Predictions of a model fitted to DFT for real and hypothetical materials

Within ML-HSE06, YAgBaTe3 [P2_1/m] is found to have an electronic permittivity of 7.20.
ScHf2Sb [Cmcm] was studied in ML-r2SCAN, where its estimated band gap equals 0.00 eV.